{"formula": "neptunium thallium palladium oxide Np2Tl2PdO9", "sg": "P63mc", "xc": "ML-DFT (r2SCAN)", "r2SCAN gap without SOC [eV]": 0.90}
{"formula": "Y-Ir compound Y3Ir", "sg": "Imm2", "xc": "ML-DFT (r2SCAN)", "maximum Drude plasma frequency [eV]": 3.29}